Properties predicted by machine learning.

1. Cd2S3(01-12) surface (R-3c), from the bulk band edges: ML-r²SCAN ionization potential (IP) 5.54 eV
2. Sc3MoAl8 (R3m): ML-r²SCAN elastic shear modulus 90 GPa